Machine-learning estimates, not calculations

Calculations on the Ta_Al-Mn_i complex in wurtzite AlN in P63mc with ML-HSE06 (remark: shallow levels aren't counted) yield a position of the +1/0 level above the VBM of 4.27 eV.
With ML-HSE06, we obtain for a vacancy on the Hf site next to a Ni interstitial in polar orthorhombic HfO2 (remark: shallow levels aren't counted) a -1/-2 level, VBM-referenced of 2.1 eV.